Values estimated by a neural network for materials that may not exist (not first-principles results)

When glassy Sr0.7Si0.22Sc0.08O0.753N0.338 is calculated with ML-DFT-r2SCAN (remark: a learned potential made the glass), the formation energy is -2.4 eV atom⁻¹.